Surrogate-model predictions

* SiGe [F-43m], Ta migration by the interstitial mechanism, ordered zinc-blende, charge -1: ML-predicted r²SCAN migration barrier 1.96 eV
* zinc selenide (ZnSe), Pd_i migration, neutral: ML-predicted HSE06 migration barrier 0.41 eV
* SrTiO3 [I4/mcm], Zr migration by the interstitial mechanism, tetragonal, charge +2: ML-HSE06 migration barrier 1.86 eV
* yttrium oxyfluoride (YOF) [R-3m], Ti_i migration, rhombohedral, +1 charge state: surrogate r²SCAN migration barrier 1.85 eV
* hafnia (HfO2) [P2_1/c], Ni_i migration, monoclinic, +1 charge state: estimated HSE06 migration barrier 2.67 eV
* zirconium dioxide (ZrO2) [P2_1/c], interstitial vanadium diffusion, monoclinic, neutral: surrogate r²SCAN migration barrier 2.47 eV
* yttria (Y2O3) [Ia-3], Bi_i migration, bixbyite, +1 charge state: estimated r²SCAN migration barrier 1.2 eV
* YF3 [Pnma], S migration by the interstitial mechanism, orthorhombic, charge +2: ML-predicted r²SCAN migration barrier 1.26 eV
* gallium antimonide (GaSb), interstitial vanadium diffusion, +2 charge state: ML-estimated HSE06 migration barrier 1.29 eV
* germania (GeO2) [P3_121], C_i migration, α-quartz, neutral: surrogate r²SCAN migration barrier 2.17 eV
* gallium nitride (GaN), diffusion of Ga-site Ni via Ga vacancies, -3 charge state: estimated r²SCAN migration barrier 2 eV
* tin dioxide (SnO2) [P4_2/mnm], Te_i migration, rutile, +2 charge state: estimated r²SCAN migration barrier 1.04 eV
* aluminum arsenide (AlAs), Lu_i migration, +3 charge state: ML-predicted r²SCAN migration barrier 1.79 eV
* indium phosphide (InP), Cr_i migration, neutral: estimated r²SCAN migration barrier 0.66 eV
* beryllium oxide (BeO) [P6_3mc], diffusion of O-site F via O vacancies, wurtzite, +1 charge state: ML-r²SCAN migration barrier 4.7 eV
* Al2O3 [C2/m], Y migration by the interstitial mechanism, θ-phase, charge +1: ML-estimated r²SCAN migration barrier 1.23 eV